Machine-learning estimates, not calculations

When Al on Zr's site next to W on Zr's site in HfZrO4 in Pc (an ordered alloy) is calculated with ML-predicted HSE06, the binding energy evaluated at mid-gap is 0.64 eV. We ran ML-predicted HSE06 on the -1 state of Ge on the B site paired with a B vacancy in BAs (zinc-blende) and found that its migration enthalpy is 3.8 eV.